Neural-network predictions for possibly hypothetical materials (not simulated directly).

| Crystal | Symmetry | System | Functional | Remark | Result |
|---|---|---|---|---|---|
| Pm-3m Ba3SnO(110) on R-3m MgAl2Se4(0001) | - | - | ML-r2SCAN+rVV10 with HSE06 band edges | this method failed a lab check | electron barrier 0.0 eV |
| orthorhombic TlFe2 | Cmcm | Fe_Tl + Tl_Fe antisite pair, charge: 0 | ML-r2SCAN | - | energy to exchange two nearby atoms 1.3 eV |
| Na3Zn4AgAs4 | I4/mcm | - | ML-r2SCAN | - | mean electron effective mass 0.15 electron masses |
| CuTe on CdZnTe2(001) | - | - | ML-r2SCAN | - | interface energy 0.5 J/m² |
| Rb2VCr2Cl5F9 | I4mm | at 300 K | ML-r2SCAN+U | - | isotopically pure lattice thermal conductivity 0.8 W/(m K) |
| crystalline Nb3ScN4/amorphous silica interface | - | - | ML-r2SCAN | a learned potential made the glass; this method failed a lab check | effective work function 3.6 eV |
| RbTaTeO6 | P312 | (0001) surface | ML-r2SCAN | - | surface energy 0.3 J/m² |
| tetragonal Pd2Y2Sb | P4/mbm | - | ML-r2SCAN | - | resistivity at 300 K 38 μΩ cm |
| amorphous Sn20Ge51Te24Se5 | - | - | ML-r2SCAN | a learned potential made the glass | static dielectric constant 33 |
| triclinic Pu2Fe6SiAu3 | P1 | (001)-oriented surface | ML-r2SCAN | - | surface energy 1.3 J/m² |
| yttrium fluoride (010)–magnesium(0001) interface | - | - | ML-r2SCAN+rVV10 with HSE06 band edges | - | electron barrier 2.7 eV |
| cubic FeMnV2 | Fm-3m | neutral Vac_V, V-rich conditions | ML-r2SCAN | - | formation energy 2.5 eV |